Surrogate-model predictions

- Fe(110) on TaN(10−10) (tungsten carbide structure): ML-estimated r²SCAN+rVV10 (remark: this method has passed no lab check, and failed one on pairs that react) ideal work of separation 3.08 J m-2
- Er(10-11)/Th₂N₂Te(101): ML-estimated r²SCAN+rVV10 (remark: this method failed a lab check: work of separation) ideal work of separation 1.74 J m-2
- P63/mcm Y5Si3(0001) on Pnnm PtGe2(110): ML-estimated r²SCAN+rVV10 ideal work of separation 2.75 J m-2
- Ni₃S₂(01-12)/Cr₃C₂(101): ML-estimated r²SCAN+rVV10 ideal work of separation 3.43 J m-2
- Tl(0001)/Na₂PtO₂(011): ML-estimated r²SCAN+rVV10 (remark: this method failed a lab check: work of separation) ideal work of separation 0.63 J m-2
- Hf₅Si₃(0001)/Ag₂BaSnS₄(010): ML-estimated r²SCAN+rVV10 (remark: this method failed a lab check: work of separation) ideal work of separation 2.59 J m-2
- InN(0001)A/CaMg₂Sb₂(0001): ML-estimated r²SCAN+rVV10 ideal work of separation 2.1 J m-2
- Fm-3m Tl2PtCl6(111) on R-3m Ba3Nb2O8(0001): ML-estimated r²SCAN+rVV10 ideal work of separation 0.4 J m-2